# Output of a DFT surrogate for possibly hypothetical materials (not calculations)

We ran ML-DFT-r2SCAN on a NbRh3/β-Ga2O3(001) stack and found that its interfacial energy γ is 1.8 J/m^2.

When a Hf5Ge3/ZnO(0001) stack is calculated with ML-DFT-r2SCAN, the interfacial energy γ is -3.0 J/m^2.

We ran ML-DFT-r2SCAN on a Ba/β-Ga2O3(100) stack and found that its interfacial energy γ is -4.1 J/m^2.

When a TiAl2/Ga2AsSb(001) stack is calculated with ML-DFT-r2SCAN, the interfacial energy γ is 0.9 J/m^2.

We ran ML-DFT-r2SCAN on Mg2Y on ZnO(10-10) and found that its interfacial energy γ is -6.5 J/m^2.

We ran ML-DFT-r2SCAN on a NbGe2/Ge(111) stack and found that its interfacial energy γ is 1.3 J/m^2.

When a Pd/Si(111) stack, with Ti segregation is calculated with ML-DFT-r2SCAN, the interfacial energy γ is -3.5 J/m^2.

We ran ML-DFT-r2SCAN on an IrO2/InGaP2(110) stack and found that its interfacial energy γ is -2.7 J/m^2.

We ran ML-DFT-r2SCAN on a PdCoO2/Si(110) stack, with Cl segregation and found that its interfacial energy γ is -4.7 J/m^2.

When TiGe2 on AlSb(110) is calculated with ML-DFT-r2SCAN, the interfacial energy γ is 1.1 J/m^2.

We ran ML-DFT-r2SCAN on a Nb2Se3/AlGaSb2(001) stack and found that its interfacial energy γ is 0.6 J/m^2.

We ran ML-DFT-r2SCAN on a ZrGa/AlGaN2(0001) stack and found that its interfacial energy γ is 0.8 J/m^2.

We ran ML-DFT-r2SCAN on a Ta2B/Si(100) stack and found that its interfacial energy γ is 1.2 J/m^2.

We ran ML-DFT-r2SCAN on a MgPd/CdS(000-1) stack and found that its interfacial energy γ is 0.0 J/m^2.

When NbCr2 on SiGe(110) is calculated with ML-DFT-r2SCAN, the interfacial energy γ is 0.5 J/m^2.

We ran ML-DFT-r2SCAN on LaZn4 on GaAs(001) and found that its interfacial energy γ is -0.3 J/m^2.

When an YS/AlN(000-1) stack is calculated with ML-DFT-r2SCAN, the interfacial energy γ is 1.3 J/m^2.

When Nb3Au on CdS(0001) is calculated with ML-DFT-r2SCAN, the interfacial energy γ is 0.0 J/m^2.

We ran ML-DFT-r2SCAN on a Hf3Rh5/Ge(111) stack and found that its interfacial energy γ is 0.6 J/m^2.

When a RuO2/Ge(100) stack is calculated with ML-DFT-r2SCAN, the interfacial energy γ is -1.2 J/m^2.

We ran ML-DFT-r2SCAN on HfSn on ZnO(0001) and found that its interfacial energy γ is -3.2 J/m^2.

We ran ML-DFT-r2SCAN on a Rh2Si/GaSb(100) stack and found that its interfacial energy γ is 0.8 J/m^2.

We ran ML-DFT-r2SCAN on a Ni3B/Cd2SeTe(001) stack and found that its interfacial energy γ is 1.3 J/m^2.

When an ErAu2/ZnS(110) stack is calculated with ML-DFT-r2SCAN, the interfacial energy γ is -0.2 J/m^2.

When a VP4/InAs(100) stack is calculated with ML-DFT-r2SCAN, the interfacial energy γ is 1.0 J/m^2.

When a HfW2/InGaP2(001) stack is calculated with ML-DFT-r2SCAN, the interfacial energy γ is 0.0 J/m^2.

We ran ML-DFT-r2SCAN on a Hf2Cu/BP(110) stack and found that its interfacial energy γ is 0.3 J/m^2.

We ran ML-DFT-r2SCAN on a ZrRu/AlSb(110) stack and found that its interfacial energy γ is 0.7 J/m^2.

When a CaGe/6H-SiC(0001) stack is calculated with ML-DFT-r2SCAN, the interfacial energy γ is 1.9 J/m^2.

We ran ML-DFT-r2SCAN on a Ni2B/CdS(000-1) stack and found that its interfacial energy γ is 1.4 J/m^2.

We ran ML-DFT-r2SCAN on a TiC/β-Ga2O3(001) stack and found that its interfacial energy γ is -1.1 J/m^2.

When a RhSn2/AlAs(001) stack is calculated with ML-DFT-r2SCAN, the interfacial energy γ is 0.9 J/m^2.